Properties predicted by machine learning for possibly hypothetical materials (not first-principles results)

[ML-r2SCAN+rVV10 with HSE06 band edges] WC-type MoP(10-11)/orthorhombic RbO(011) interface (remark: this method failed a lab check): n-SBH = 2.62 eV
[ML-r2SCAN] BaSi2O5 (Pnma): optical dielectric constant = 2.65
[ML-r2SCAN] TcMgGe (I4/mmm, no. 139): predicted energy gap = 0.00 eV
[ML-r2SCAN+rVV10 with HSE06 band edges] monoclinic SrAl4O7(100) grown on cubic BaO(100): ΔE_v (SrAl4O7 relative to BaO) = -1.58 eV
[ML-r2SCAN+rVV10] I4/mmm WSi2(001) on Pm-3m SrTiO3(110) (remark: this method failed a lab check): separation work = 1.77 J/m2
[ML-r2SCAN] YRh/Ge(111) stack: interfacial energy σ = -0.25 J/m2
[ML-r2SCAN+rVV10] LiHfTi2Bi5 (P6/mmm, no. 191): predicted energy gap = 0.00 eV
[ML-r2SCAN+rVV10] bilayer CuSe2I (remark: this method failed a lab check): interfacial work of separation = 0.277 J/m2
[ML-r2SCAN] ZrTaGaC (P-6m2), (21-30) surface: E_vac − E_F = 3.55 eV
[ML-r2SCAN+rVV10] Pb5Bi21MnThFe20Se4S4 (Cm, no. 8): predicted energy gap = 0.00 eV
[an ML model of a learned potential] amorphous Si49Al41Ti10 oxynitride with 21% N: ρ_mass = 2.74 g/cm^3
[ML-r2SCAN+rVV10 with HSE06 band edges] cubic CaO(100) grown on tetragonal ZrO2(001): ΔE_v (CaO relative to ZrO2) = 2.00 eV